crystal, space group, system, method, remark, result
melt-quenched amorphous Al₂O₃-SiO₂-BaO (molar ratio 47.1:44.1:8.8), -, -, ML-r2SCAN, a learned potential made the glass, dielectric constant κ (static) 7.26
YPt₂(110)/LiH(100), -, -, ML-r2SCAN+rVV10 with HSE06 band edges, this method failed a lab check, E_c − E_F at the interface 1.29 eV
Ca3 Ru3 Sc1, "Cmcm, orthorhombic", -, ML-r2SCAN, -, E_f -0.12 eV atom⁻¹
Bi1 Sb2 Sn1, "R3m, rhombohedral", -, ML-r2SCAN+rVV10, -, E_f 0.04 eV atom⁻¹
"AlAs₀.₃₁₂₅P₀.₆₈₇₅/AlAs₀.₉₃₇₅P₀.₀₆₂₅ interface, strained to Ge (110)", -, -, ML-HSE06 + spin-orbit coupling, this method failed a lab check, band offset CBM(AlAs₀.₉₃₇₅P₀.₀₆₂₅) − CBM(AlAs₀.₃₁₂₅P₀.₆₈₇₅) 0.19 eV
Cd0.9375Mg0.0625S0.125Te0.875/In0.1875Ga0.8125Sb on In0.75Al0.25Sb(001), -, -, ML-HSE06 + spin-orbit coupling, this method failed a lab check, band offset CBM(In₀.₁₈₇₅Ga₀.₈₁₂₅Sb) − CBM(Cd₀.₉₃₇₅Mg₀.₀₆₂₅S₀.₁₂₅Te₀.₈₇₅) -0.35 eV
"amorphous ZrO₂–crystalline Hf₃NbN₄ interface, interfacial oxygen 4.5 nm⁻²", -, -, ML-r2SCAN, a learned potential made the glass, work of separation with slabs frozen at the interface geometry 5.52 J m⁻²
In1 K3 Nd4 Te8, "R-3m, rhombohedral", -, ML-r2SCAN, 4f levels left out, estimated bandgap energy 0.87 eV
Ag4P2S7, C2/c, "Ca on Ag's site, in the growth that favours it most", ML-r2SCAN with HSE06 band edges, further charges may be stable, E_form (E_F at midgap) 1.39 eV
hexagonal C(0001)/GaP(110), -, -, ML-r2SCAN+rVV10 with HSE06 band edges, this method failed a lab check, E_c − E_F at the interface 1.07 eV
Se5 Te1, "C2, monoclinic", "As_Se, defect formation energy minimized over growth conditions", ML-r2SCAN+rVV10 with HSE06 band edges, further charges may be stable, E_form (E_F at midgap) 0.57 eV
Hf1 N2 Y2, "R-3m, rhombohedral", (01-12) slab, an ML model of the study of adsorption in HSE06+D4 (starting from r2SCAN's structures), -, adsorption energy ΔE_H calculated with HSE06+D4 -1.29 eV
As1 Cs2 Sn2, "C2/m, monoclinic", (001) slab, ML-r2SCAN, -, surface formation energy 0.14 J m⁻²
Pd(111)/Ca-terminated CaZrO₃(010), -, -, ML-r2SCAN+rVV10 with HSE06 band edges, -, E_c − E_F at the interface 2.70 eV
Co2 Ni1 S3, "P2₁, monoclinic", -, ML-r2SCAN, -, incompressibility 93 GPa
"In₀.₇₅Ga₀.₂₅As₀.₉₃₇₅P₀.₀₆₂₅/In₀.₈₁₂₅Ga₀.₁₈₇₅As₀.₈₁₂₅Sb₀.₁₈₇₅ interface, strained to InP (001)", -, -, ML-HSE06 + spin-orbit coupling, this method failed a lab check, band offset VBM(In₀.₇₅Ga₀.₂₅As₀.₉₃₇₅P₀.₀₆₂₅) − VBM(In₀.₈₁₂₅Ga₀.₁₈₇₅As₀.₈₁₂₅Sb₀.₁₈₇₅) -0.31 eV
β-Al0.5Ga1.5O3/β-Al1.25Ga0.75O3 on β-Al0.5In0.25Ga1.25O3(001), -, -, an ML model of a dielectric-dependent hybrid + spin-orbit coupling, this method failed a lab check, band offset VBM(β-Al₀.₅Ga₁.₅O₃) − VBM(β-Al₁.₂₅Ga₀.₇₅O₃) 0.22 eV
amorphous Ge73Se10S17, -, -, ML-r2SCAN+rVV10, a learned potential made the glass, density (d) 4.66 g/cc
C3 Dy6 S2, "C2/m, monoclinic", -, ML-r2SCAN+rVV10, -, shear modulus μ 67 GPa
Ba1 Se4 Si1 Tl2, "C222₁, orthorhombic", -, ML-HSE06, -, estimated bandgap energy 2.07 eV
Mg1 O3 Pu1, "Pnma, orthorhombic", "migration of the O vacancy, path: the easiest", ML-r2SCAN+U on a learned potential's paths, -, diffusion energy barrier 0.52 eV
Ho3Cu7Ge4, C2/m, (111) surface, ML-r2SCAN, -, vacuum work function 3.79 eV
Li1 Na1 Pa1 S3, "Cmcm, orthorhombic", -, ML-HSE06, -, estimated bandgap energy 2.42 eV
S1 Ta2, "Pbcm, orthorhombic", "neutral V_Ta, μ_Ta at the Ta-rich limit", ML-r2SCAN, -, E_f 1.85 eV